Compound & Space group & Functional & Width of hyperbolic range [eV] \\
\hline
Sr4AgPt & P4/mmm, #123 & ML-r²SCAN & 0.000 \\
Al4VCoPd4Pt4Au4 & P1, #1 & ML-r²SCAN & 0.000 \\
SrCa2LaTi4 & R-3m, #166 & ML-r²SCAN & 0.000 \\
Ba5LaS6 & C2/m, #12 & ML-r²SCAN+rVV10 & 0.000 \\
TaPd5Sn2 & Pbam, #55 & ML-r²SCAN & 0.000 \\
Y3AsTe2 & C2/m, #12 & ML-r²SCAN+rVV10 & 0.160 \\
Mg3TiPt3N & P4/mmm, #123 & ML-r²SCAN & 0.000 \\
Hf3AuRh4 & P4/mmm & ML-r²SCAN & 0.000 \\
TaNbInN & R3m, #160 & ML-r²SCAN & 0.000 \\
Hf6CoIn5 & Cmmm, #65 & ML-r²SCAN & 0.000 \\
Sc6Nb2Fe2Si2Ge & P4mm, #99 & ML-r²SCAN & 0.000 \\
Ca8Au2In3 & Cmmm & ML-r²SCAN & 0.000 \\